Learned estimates of DFT results for materials that may not exist (not simulated directly):

crystalline Sc3Ag on amorphous Al2O3 by ML-r2SCAN (remark: a learned potential made the glass) -> unrelaxed work of adhesion 4.32 J/m2